Formula  Symmetry  Method  Bulk modulus [GPa]
RbYbI3  Pnma  ML-r²SCAN+rVV10  18